TaNb3C4 (Cmmm), (112) surface by ML-r2SCAN → surface formation energy 1.7 J m⁻²
Y3Cu3Sb4 (I-43d), interstitial H, in the growth that favours it most by ML-r2SCAN with HSE06 band edges (remark: further charges may be stable) → ΔH_f (E_F = E_VBM + E_g/2) 1.5 eV